{"compound": "Co3(BO3)2 kotoite (1 1 0) surface", "method": "ML-RPBE", "adsorption energy of atomic oxygen at the GGA-RPBE level [eV]": 2.18}
{"compound": "orthorhombic BaTiO3 (010)/tetragonal TiAlN2 (001) [rock salt (100)] interface", "method": "ML-r²SCAN+rVV10", "remark": "this method failed a lab check", "work of separation per unit area [J m-2]": 1.89}
{"compound": "amorphous Ta70Si17Te13 oxide", "method": "ML-r²SCAN+rVV10", "remark": "a learned potential made the glass", "mass per unit volume [g cm⁻³]": 6.36}
{"compound": "trigonal PtTe2 (0001)/tetragonal ZrH2 (101) interface", "method": "ML-r²SCAN+rVV10", "remark": "this method failed a lab check", "work of separation per unit area [J m-2]": 1.02}
{"compound": "Lu3Nb7Fe14Si7C9", "space_group": "P4mm", "system": "(110) surface", "method": "ML-r2SCAN", "workfunction [eV]": 4.02}
{"compound": "TiFe40Zn7", "space_group": "Cm", "method": "ML-r2SCAN", "bulk modulus B_0 [GPa]": 150}
{"compound": "Nb2O5 (100) (B-type pentoxide structure)/TiN (001) interface", "method": "ML-r²SCAN+rVV10", "remark": "this method failed a lab check", "interface separation energy [J m-2]": 1.39}
{"compound": "La4Pt3Cu", "space_group": "Pm", "method": "ML-r2SCAN", "E_form [eV atom⁻¹]": -1.00}
{"compound": "Y3Pt4Si4", "space_group": "Immm", "system": "(107) surface", "method": "ML-r2SCAN", "workfunction [eV]": 3.94}
{"compound": "a-HfO2 with a MoSn overlayer", "method": "ML-r2SCAN", "remark": "a learned potential made the glass; this method failed a lab check", "WF_eff [eV]": 4.29}
{"compound": "monoclinic lanthanum rhodium phosphide (LaRh3P2)", "space_group": "C2/m, no. 12", "method": "ML-r2SCAN", "free-carrier plasma frequency [eV]": 1.99}
{"compound": "amorphous Al71Hf11Lu11Te7 oxide", "method": "ML-r2SCAN", "remark": "a learned potential made the glass", "total dielectric constant (electronic + ionic)": 11.0}
{"compound": "LiScBr4", "space_group": "P2/c", "method": "ML-r2SCAN", "bulk modulus B_0 [GPa]": 17.8}
{"compound": "cubic magnesium mercury sulfide (Mg3HgS4)", "space_group": "P-43m, no. 215", "system": "Be at the Mg position", "method": "an ML model of the study of a defect (r²SCAN, against HSE06's band edges)", "remark": "further charges may be stable", "ΔH_f of the defect at E_F = E_VBM + E_g/2 in its most favorable growth limit [eV]": 0.31}
{"compound": "triclinic Zr2MoWSe2O14", "space_group": "P-1, no. 2", "system": "O vacancy", "method": "ML-r²SCAN with HSE06 band edges", "remark": "further charges may be stable", "charge-state transition level (+/0) referenced to the VBM [eV]": 2.93}
{"compound": "tetragonal Cs2TcCl2Br4", "space_group": "I4/mmm, no. 139", "method": "ML-r²SCAN+rVV10", "effective mass (holes) [m0]": 2.75}
{"compound": "YLuO3/LaScO3 interface grown on KTaO3(001)", "method": "an ML model of a dielectric-dependent hybrid + spin-orbit coupling", "remark": "this method failed a lab check", "ΔE_c (second layer relative to the first layer) [eV]": -0.48}
{"compound": "triclinic C30H24CoN4O8 (0 1 0) surface", "space_group": "P-1, no. 2", "method": "ML-r²SCAN+rVV10", "IP [eV]": 4.57}
{"compound": "MoO2 (010) (tugarinovite structure)/W (110) interface", "method": "ML-r²SCAN+rVV10", "remark": "this method failed a lab check", "interface separation energy [J m-2]": 3.19}
{"compound": "K(110) on BaF2(110) (fluorite structure)", "method": "ML-r²SCAN+rVV10", "remark": "this method failed a lab check", "interface separation energy [J m-2]": 0.29}
{"compound": "cubic Mn", "space_group": "I-43m, no. 217", "system": "single ruthenium impurity atom", "method": "ML-r2SCAN", "heat of solution with respect to the pure elemental solute [eV]": -0.70}
{"compound": "monoclinic Ba2MoO3F4", "space_group": "Cc, no. 9", "method": "ML-DD-r²SCANH", "estimated band-gap energy [eV]": 6.43}
{"compound": "LaY3Ag6As6O24", "space_group": "C2/m", "method": "ML-HSE06", "estimated band-gap energy [eV]": 3.23}
{"compound": "Sc2O3 (110) (bixbyite structure)/Na (110) interface", "method": "ML-r²SCAN+rVV10", "remark": "this method failed a lab check", "interface separation energy [J m-2]": 0.63}
{"compound": "bcc Ca", "system": "single aluminum impurity atom", "method": "ML-r2SCAN", "heat of solution with respect to the pure elemental solute [eV]": 0.03}
{"compound": "orthorhombic lithium magnesium aluminum telluride (LiMg3AlTe5)", "space_group": "C222, no. 21", "method": "ML-r2SCAN", "CBM effective mass [m0]": 0.34}
{"compound": "tri-α-PbO2-type ZnTa2O6 (0 1 0) surface", "method": "ML-r²SCAN+rVV10", "surface energy γ [J m-2]": 1.33}
{"compound": "β-Ga1.75In0.25O3/β-Ga1.25Al0.75O3 interface grown on β-Al1.25In0.25Ga0.5O3(001)", "method": "an ML model of a dielectric-dependent hybrid + spin-orbit coupling", "remark": "this method failed a lab check", "ΔE_v (first layer relative to the second layer) [eV]": 0.09}
{"compound": "two-layer TaAlSe3", "method": "ML-r²SCAN+rVV10", "remark": "this method failed a lab check", "separation energy per unit area [J m-2]": 0.292}
{"compound": "Na8LiAg7SeS7", "space_group": "Cm", "method": "ML-HSE06", "estimated band-gap energy [eV]": 1.66}
{"compound": "Gd4Y2Si3I6", "space_group": "Pma2", "method": "ML-HSE06", "estimated band-gap energy [eV]": 0.00}
{"compound": "tetragonal nickel aluminum arsenide (Ni9Al2As)", "space_group": "P4/mmm, no. 123", "system": "(0 0 1) slab", "method": "ML-r2SCAN", "surface energy γ [J m-2]": 1.99}